Estimated by a model fitted to DFT

Compound & Functional & Remark & Result \\
\hline
Na$_{2}$PtO$_{2}$ (011) (Immm) grown on RhF$_{3}$ (01-12) (R-3c) & ML-r2SCAN+rVV10 & - & work of separation (WoS) 1.36 J m-2 \\
ScSb (100) (Fm-3m) grown on ScAs (100) (Fm-3m) & ML-r2SCAN+rVV10 & - & work of separation (WoS) 0.62 J m-2 \\
Al$_{2}$O$_{3}$ (11-23) (R-3c) grown on KF (100) (Fm-3m) & ML-r2SCAN+rVV10 & - & work of separation (WoS) 1.1 J m-2 \\
P-4m2 Si3Ge(112) [diamond structure (110)] on P2/c GdTaO4(001) & ML-r2SCAN+rVV10 & - & work of separation (WoS) 1.24 J m-2 \\
W (100) (Im-3m) grown on V$_{3}$Si (110) (Pm-3n) & ML-r2SCAN+rVV10 & - & work of separation (WoS) 5.84 J m-2 \\
TiH$_{2}$ (101) (I4/mmm) grown on CdSiAs$_{2}$ (110) (I-42d) & ML-r2SCAN+rVV10 & this method failed a lab check: work of separation & work of separation (WoS) 1.18 J m-2 \\
Pm-3n Nb3Sn(110) on Fd-3m NdPt2(110) & ML-r2SCAN+rVV10 & - & work of separation (WoS) 4.71 J m-2 \\
CoAl (110)/CdF$_{2}$ (111) & ML-r2SCAN+rVV10 & this method failed a lab check: a work of adhesion's change between two substrates & interfacial cleavage energy 1.06 J m-2 \\